Predictions of a model fitted to DFT for possibly hypothetical materials (not simulated directly)

Within ML-DFT (r2SCAN), non-crystalline Si0.96Al0.04O1.98 (remark: a learned potential made the glass) is found to have a predicted gap with tail states of 5.23 eV.

non-crystalline Ge0.13Se0.2S0.67 was studied in ML-r2SCAN+D3 (remark: a learned potential made the glass), where its predicted gap without tail states equals 2.23 eV.

non-crystalline Ge0.51As0.07Te0.26Se0.16 was studied in ML-r2SCAN+D3 (remark: a learned potential made the glass), where its predicted gap without tail states equals 1.11 eV.

amorphous Ge9Si4Te77Se10 was studied in ML-hybrid DFT (HSE06) (remark: a learned potential made the glass), where its predicted gap without tail states equals 1.33 eV.